{"compound": "SiGeAs2", "space_group": "Pmn21", "method": "ML-r²SCAN+rVV10", "remark": "without LO-TO splitting", "highest phonon wavenumber at q = 0 (without LO–TO splitting) [cm^-1]": 455}
{"compound": "ThSnGe", "space_group": "No. 63", "method": "ML-r2SCAN meta-GGA", "remark": "without LO-TO splitting", "highest phonon wavenumber at q = 0 (without LO–TO splitting) [cm^-1]": 188}
{"compound": "LiYSiO4", "space_group": "No. 62", "method": "ML-r2SCAN meta-GGA", "remark": "without LO-TO splitting", "highest phonon wavenumber at q = 0 (without LO–TO splitting) [cm^-1]": 1026}
{"compound": "strontium pyrotantalate", "space_group": "No. 2", "method": "ML-HSE06 hybrid DFT", "remark": "without LO-TO splitting", "highest phonon wavenumber at q = 0 (without LO–TO splitting) [cm^-1]": 907}
{"compound": "AgBe2InS4", "space_group": "No. 121", "method": "ML-r2SCAN meta-GGA", "remark": "without LO-TO splitting", "highest phonon wavenumber at q = 0 (without LO–TO splitting) [cm^-1]": 532}
{"compound": "Mg2Ru2O7", "space_group": "Ima2", "method": "ML-r2SCAN meta-GGA", "remark": "without LO-TO splitting", "highest phonon wavenumber at q = 0 (without LO–TO splitting) [cm^-1]": 802}
{"compound": "Cu2PtMn3O8", "space_group": "No. 225", "method": "ML-r²SCAN+U", "remark": "without LO-TO splitting", "highest phonon wavenumber at q = 0 (without LO–TO splitting) [cm^-1]": 620}
{"compound": "Y2TeSe2", "space_group": "No. 71", "method": "ML-r²SCAN+rVV10", "remark": "without LO-TO splitting", "highest phonon wavenumber at q = 0 (without LO–TO splitting) [cm^-1]": 208}
{"compound": "V2Cu5Bi5Pt3Se15", "space_group": "No. 1", "method": "ML-r2SCAN meta-GGA", "remark": "without LO-TO splitting", "highest phonon wavenumber at q = 0 (without LO–TO splitting) [cm^-1]": 289}
{"compound": "Na4CuO3", "space_group": "No. 9", "method": "ML-r2SCAN meta-GGA", "remark": "without LO-TO splitting", "highest phonon wavenumber at q = 0 (without LO–TO splitting) [cm^-1]": 583}
{"compound": "Sr5Te6", "space_group": "No. 229", "method": "ML-r²SCAN+rVV10", "remark": "without LO-TO splitting", "highest phonon wavenumber at q = 0 (without LO–TO splitting) [cm^-1]": 140}
{"compound": "Ag4SnHgTeSe", "space_group": "No. 11", "method": "ML-r²SCAN+rVV10", "remark": "without LO-TO splitting", "highest phonon wavenumber at q = 0 (without LO–TO splitting) [cm^-1]": 175}
{"compound": "K2MgPd2O6", "space_group": "No. 12", "method": "ML-r2SCAN meta-GGA", "remark": "without LO-TO splitting", "highest phonon wavenumber at q = 0 (without LO–TO splitting) [cm^-1]": 577}
{"compound": "Ba3Ge2O7", "space_group": "No. 139", "method": "ML-r²SCANh", "remark": "without LO-TO splitting", "highest phonon wavenumber at q = 0 (without LO–TO splitting) [cm^-1]": 620}
{"compound": "Y2Mg5Te10Se", "space_group": "No. 25", "method": "ML-r²SCAN+rVV10", "remark": "without LO-TO splitting", "highest phonon wavenumber at q = 0 (without LO–TO splitting) [cm^-1]": 261}
{"compound": "CdAl12Sn5O24", "space_group": "No. 6", "method": "ML-PBEsol+U", "remark": "without LO-TO splitting", "highest phonon wavenumber at q = 0 (without LO–TO splitting) [cm^-1]": 932}